Estimated by a model fitted to DFT

- Si2N2O [Cmc21], C substituting for O directly beside the Se_N substitutional defect: surrogate HSE06 (remark: shallow levels aren't counted) E(0/-1) − E_VBM 3.27 eV
- SiC [P63mc], arsenic hopping via vacancies, 4H, on C's site, paired with a vacancy of C, charge +3: estimated HSE06 long-range migration barrier 5.91 eV